# Neural-network predictions for possibly hypothetical materials (not calculations)

ML-r2SCAN with HSE06 band edges run on Zr3Si2–GaN(0001) interface (remark: this method failed a lab check) finished: n-type SBH = 0.45 eV
ML-DFT-r2SCAN run on TaC on 4H-SiC(0001) finished: interfacial energy σ = 1.81 J m-2
ML-DFT-r2SCAN run on Zr2Ag2O(001) surface (I4/mmm) finished: surface energy per unit area = 1.11 J m-2
ML-DFT-r2SCAN run on V4N (P3121), (01-11) surface finished: workfunction = 4.03 eV
ML-DFT-r2SCAN run on Ca3Cu4Zn4 (I-43m) finished: B0 = 66 GPa
ML-DFT-r2SCAN run on a-Co-Zr-P (19 at.% Zr and 11 at.% P, balance Co) (remark: a learned potential made the glass) finished: mass density (ρ) = 7.95 g cm⁻³
ML-r2SCAN+rVV10 with HSE06 band edges run on cubic AlSb(111)B with an α-W(110) overlayer (remark: this method failed a lab check) finished: n-type SBH = 1.15 eV
ML-DFT-r2SCAN run on Cu4HfO4 (Pcca) finished: effective hole mass = 4.6 m₀
ML-r2SCAN+U run on CoPtHfO6 (P4_2nm) finished: plasma energy = 0.84 eV
ML-r2SCAN+rVV10 run on Ga7SbSe20 (Cm) finished: average linear thermal expansion coefficient at 300 K = 13.2 ppm/K
ML-r2SCAN+U run on Sr2CoIrO6 (P-1) finished: effective hole mass = 3.8 m₀
ML-r2SCAN+rVV10 run on non-crystalline IGZO (In:Ga:Zn = 70:22:8) (remark: a learned potential made the glass) finished: tensile modulus = 109 GPa
ML-r2SCAN+rVV10 run on Sr2ZnBiN (P21/m), (102) surface, from the bulk band edges finished: ionization potential = 3.22 eV
ML-r2SCAN+rVV10 run on ordered BeTe0.125S0.875 (R-3m) finished: B0 = 87 GPa
ML-DFT-r2SCAN run on V5ZnBi2 (I4/mcm) finished: estimated band gap = 0.00 eV
ML-r2SCAN+rVV10 run on Li9InSe6 (I4/m) finished: B0 = 33.4 GPa